Surrogate-model predictions

1. P-42_1m BaS3 (001) deposited on P2_1/m TiS3 (001): estimated r2SCAN+rVV10 work of interfacial separation 0.2 J/m2
2. P63/mmc TaS2(0001) on P63/mmc WS2(0001): estimated r2SCAN+rVV10 (remark: this method failed a lab check: work of separation) work of interfacial separation 0.39 J/m2
3. P6_3/m Ti3Se4 (10-10) deposited on Cmc2_1 Si2N2O (100): estimated r2SCAN+rVV10 (remark: this method failed a lab check: work of separation) work of interfacial separation 1.79 J/m2
4. I4/mcm Hf2Si(001) on Pm-3m KZnF3(100): estimated r2SCAN+rVV10 (remark: this method failed a lab check: work of separation) work of interfacial separation 2.24 J/m2
5. P-6m2 WN(0001) on Pnma SrH2(100): estimated r2SCAN+rVV10 (remark: this method failed a lab check: work of separation) work of interfacial separation 2.43 J/m2
6. Zn(0001) on B-ended VB2(0001) (aluminium diboride structure): estimated r2SCAN+rVV10 (remark: this method has passed no lab check, and failed one on pairs that react) work of separation (WoS) 1.79 J/m2
7. Cmcm YSi (111) deposited on P-3m1 HfTe2 (0001): estimated r2SCAN+rVV10 work of interfacial separation 0.76 J/m2
8. Im-3m Na (100) deposited on Fm-3m Ba2MgWO6 (100): estimated r2SCAN+rVV10 (remark: this method failed a lab check: work of separation) work of interfacial separation 1.35 J/m2
9. Os(0001) on LaOBr(001) (matlockite structure): estimated r2SCAN+rVV10 (remark: this method failed a lab check: a work of adhesion's change between two substrates) work of separation (WoS) 0.58 J/m2
10. Fd-3m LaPt2 (110) deposited on I4/mcm V5Si3 (110): estimated r2SCAN+rVV10 work of interfacial separation 3.5 J/m2
11. P-6m2 WC (10-11) deposited on Cmcm InBr (110): estimated r2SCAN+rVV10 (remark: this method failed a lab check: work of separation) work of interfacial separation 1.29 J/m2
12. Pm-3m NdCd(111) on P63/mmc Ti3AlC2(0001): estimated r2SCAN+rVV10 work of interfacial separation 3.04 J/m2
13. Pnma IrGe (101) deposited on P6_3mc InN (10-10): estimated r2SCAN+rVV10 (remark: this method failed a lab check: work of separation) work of interfacial separation 2.12 J/m2
14. Pm-3m SrTiO3 (110) deposited on P4_2/mnm CoF2 (100): estimated r2SCAN+rVV10 work of interfacial separation 1.86 J/m2
15. In (101) in contact with ζ-Fe2N-type V2C (110): estimated r2SCAN+rVV10 (remark: this method has passed no lab check, and failed one on pairs that react) work of separation (WoS) 2.62 J/m2
16. Fm-3m Co2FeSi(110) on I4/mmm Dy2O2Te(103): estimated r2SCAN+rVV10 (remark: this method failed a lab check: work of separation) work of interfacial separation 1.66 J/m2